| Crystal | Space group | System | Functional | Remark | Result |
|---|---|---|---|---|---|
| MgBeSi2As4 | I-42m | (1 0 2) face | ML-r2SCAN+rVV10 | - | valence band maximum below the vacuum level 5.21 eV |
| GeS monolayer in contact with TiN(100) | - | - | ML-r2SCAN+rVV10 | - | unrelaxed work of adhesion 0.81 J m⁻² |
| Ti5MoRh2 | I4/mmm | - | ML-DFT (r2SCAN) | - | plasma frequency ωp 3.70 eV |
| ZnO(000-1)/PdSi interface | - | - | ML-r2SCAN with HSE06 band edges | this method failed a lab check | electron barrier height 0.22 eV |
| β-Al1.5In0.5O3/β-Al0.5Ga1.5O3 on β-Al0.25Ga1.75O3(001) | - | - | an ML model of a dielectric-dependent hybrid + SOC | this method failed a lab check | band offset VBM(first layer) − VBM(second layer) -0.25 eV |
| Mg4VO5 | C2/m | - | ML-r2SCAN+U | - | hole mass 9.6 m0 |
| Sr9Sn3N2 | P-3m1 | - | ML-DFT (r2SCAN) | - | plasma frequency ωp 1.80 eV |
| amorphous Si0.7Al0.22Sr0.08O1.041N0.513 | - | - | ML-hybrid DFT (HSE06) | a learned potential made the glass | predicted band gap (tail states included) 4.56 eV |
| Na2V4O11 | C2/m | - | ML-DFT (r2SCAN) | - | r2SCAN-BTE orientationally averaged lattice thermal conductivity at 300 K in the isotopically pure limit 2.01 W/mK |
| RbNaTa2O6 | R3m | - | ML-DFT (r2SCAN) | - | predicted electronic band gap 2.91 eV |
| Ca3Se4I2 | C2/c | calculated at 300 K | ML-r2SCAN+rVV10 | - | isotopically pure lattice thermal conductivity 1.00 W/mK |
| BaIn6Cu7Si | P2_1/m | (0 0 1) face | ML-RPBE | - | ΔE_H (RPBE) -0.06 eV |